Machine-learning estimates, not calculations

α-Al2O3 (R-3c), Zr in place of one Al atom beside a Be atom occupying an Al site | ML-estimated HSE06 | fixed-charge binding energy for Be_Al(-1) + Zr_Al(-1) → Be_Al–Zr_Al(-2): -0.04 eV
polar orthorhombic HfO2, As_Hf-H_i pair | ML-estimated HSE06 | binding energy with the Fermi level at the host's own trapped hole's level: 0.31 eV
InGaZnO4 (P2/m), Mg at a site normally held by Zn directly beside the Na_Zn substitutional defect, an ordered alloy | estimated HSE06 | binding energy, neutral complex from neutral partners: 0.04 eV
α-quartz SiO2, Na at a Si site paired with a Zr_Si substitution | ML-predicted HSE06 | energy gain upon Na_Si(-1) + Zr_Si(0) → Na_Si–Zr_Si(-1): 1.39 eV
4H-SiC (P63mc), S on C's site next to Ti on C's site | ML-estimated HSE06 | defect-pair binding energy for S_C(0) + Ti_C(-1) → S_C–Ti_C(-1): 0.56 eV
HfZrO4 (Pc), scandium on the hafnium site next to a Cr_i interstitial, an ordered alloy | estimated HSE06 | complex binding energy for total charge +1: 0.71 eV
wurtzite AlN (P63mc), interstitial Fe next to interstitial N | ML-HSE06 | binding energy (positive if they attract) (Fermi level at mid-gap): 1.77 eV
h-BN (P63/mmc), W at a site normally held by B adjacent to one Hf atom in place of a host B atom | ML-HSE06 | binding energy (positive if they attract) (Hf_B(+1) + W_B(+3) → Hf_B–W_B(+4)): -1.64 eV
wurtzite GaN (P63mc), nearest-neighbour pair of Mo substituting for Ga and one Be atom in an interstitial position | ML-HSE06 | defect-pair binding energy for Mo_Ga(0) + Be_i(+2) + e⁻ → Mo_Ga–Be_i(+1): 1.03 eV
monoclinic ZrO2, nearest-neighbor pair of an extra, interstitial C atom and Nb substituting for Zr | surrogate HSE06 | binding energy for Nb_Zr(+1) + C_i(+4) → Nb_Zr–C_i(+5): -0.32 eV
rock-salt MgO, Lu in place of one Mg atom next to an extra, interstitial O atom | ML-estimated HSE06 | energy gain upon Lu_Mg(+1) + O_i(0) → Lu_Mg–O_i(+1): 0.15 eV
zinc-blende InP (F-43m), F_i defect next to one Sn atom in place of a host In atom | ML-HSE06 | Fermi-level-dependent binding energy at the conduction band's bottom: 0.42 eV